# Machine-learning estimates for possibly hypothetical materials (not first-principles results)

Q: What does ML-r²SCAN+D3 give for melt-quenched amorphous Ga6Si41S53 (at.%) (remark: a learned potential made the glass)?
A: The estimated gap without tail states is 2.22 eV.